Surrogate-model predictions

With estimated r2SCAN+rVV10, we obtain for I-42m Cu2HgGeS4(001) on Pnma CaSnO3(010) a work of separation of 0.9 J/m².

Calculations on a cubic SrPd2 (110)/trigonal Pr2O2Se (01-11) stack with estimated r2SCAN+rVV10 (remark: this method failed a lab check: work of separation) yield a work of separation of 1.3 J/m².